crystal & theory & remark & valence offset (film less substrate) [eV] \\
\hline
cubic CdS(110) covered by tetragonal ZnSiAs$_2$(100) & ML-r2SCAN+rVV10 with HSE06 band edges & - & 1.38 \\
rhombohedral RbHoSe$_2$(10-14) covered by orthorhombic Ba$_2$ZnSb$_2$(010) & ML-r2SCAN+rVV10 with HSE06 band edges & 4f levels left out & 1.66 \\
R-3 CrGeTe3(0001) on Fd-3m Si(110), fit 3 & ML-r2SCAN+rVV10 with HSE06 band edges & - & 0.17 \\
R-3 BaSnF6(01-12) on Imma Zn2SnO4(010) [spinel (110)] & ML-r2SCAN+rVV10 with HSE06 band edges & - & -3.67 \\
cubic ZnGa$_2$O$_4$(100) covered by tetragonal Sr$_4$P$_2$O(110), lattice match 2 & ML-r2SCAN+rVV10 with HSE06 band edges & - & 3.56 \\
cubic Ge(100) covered by cubic Y$_2$Ti$_2$O$_7$(110) & ML-r2SCAN+rVV10 with HSE06 band edges & - & -3.82 \\
cubic Xe(111) covered by rhombohedral InGaZnO$_4$(11-20) & ML-r2SCAN+rVV10 with HSE06 band edges & - & 1.26 \\
cubic Cu$_3$VS$_4$(100) covered by tetragonal SmSF(001) & ML-r2SCAN+rVV10 with HSE06 band edges & 4f levels left out & -1.18 \\
trigonal BaZnO$_2$(01-12) covered by cubic SiC$_2$N$_4$(100) & ML-r2SCAN+rVV10 with HSE06 band edges & - & -0.58 \\
tetragonal Cu$_2$HgGeS$_4$(110) covered by tetragonal CdSnAs$_2$(101) & ML-r2SCAN+rVV10 with HSE06 band edges & - & 0.46 \\
P63/mmc MoTe2(0001) on Cmcm La3TaO7(110) & ML-r2SCAN+rVV10 with HSE06 band edges & - & 0.70 \\
cubic BaS(100) covered by cubic KCl(110) & ML-r2SCAN+rVV10 with HSE06 band edges & - & -2.38 \\